ML estimates for materials that may not exist

Ta2AlIr [P4/mmm]
functional: ML-r²SCAN
reflectivity at the dip: 48 %

Zn3Pt12Ga [Pm]
functional: ML-r²SCAN
reflectivity at the dip: 59 %

Ta2Ti2AlGe3C2 [P63mc]
functional: ML-r²SCAN
reflectivity at the dip: 46 %

Nb2Pd9Au [P4/mmm]
functional: ML-r²SCAN
reflectivity at the dip: 61 %

Y2NiIrSi4 [Im-3m]
functional: ML-r²SCAN
reflectivity at the dip: 42 %

PdZr2S4 [Fd-3m]
functional: ML-r²SCAN
reflectivity at the dip: 27 %

VGa [P4/mmm]
functional: ML-r²SCAN
reflectivity at the dip: 46 %

Ir6TeS5 [C2/m]
functional: ML-r²SCAN
reflectivity at the dip: 45 %

Fe2CrPd5 [Pbam]
functional: ML-r²SCAN
reflectivity at the dip: 59 %

TbPt2Si2 [I4/mmm]
functional: ML-r²SCAN
reflectivity at the dip: 36 %

Ca2Pd3GaGe4 [P-4m2]
functional: ML-r²SCAN
reflectivity at the dip: 39 %

La2AgGa4In3 [P-4m2]
functional: ML-r²SCAN
reflectivity at the dip: 58 %

BaIr2Al2B [P4/mmm]
functional: ML-r²SCAN
reflectivity at the dip: 35 %

MgBa2Au3 [Cmmm]
functional: ML-r²SCAN
reflectivity at the dip: 31 %

Ba2Ir2Ge2B [C2/m]
functional: ML-r²SCAN
reflectivity at the dip: 34 %

SrMg5Al3Au6 [Fddd]
functional: ML-r²SCAN
reflectivity at the dip: 60 %